Approximate values from a learned model for materials that may not exist.

crystal; space group; system; theory; remark; (0/−) charge transition level above the VBM [eV]
magnesium tantalate; P42/mnm; Ni on the Ta site; ML-hybrid DFT (HSE06); further charges may be stable; 0.6
gadolinia; Cmce; missing O atom; ML-DD-RSH-CAM; further charges may be stable; 5.7
SrO; Fm-3m; Li on Sr's site; ML-r²SCAN with HSE06 band edges; further charges may be stable; 0.9
SrGeSiS4; P21/m; Fe on Ge's site; ML-r²SCAN+rVV10 with HSE06 band edges; further charges may be stable; 2.8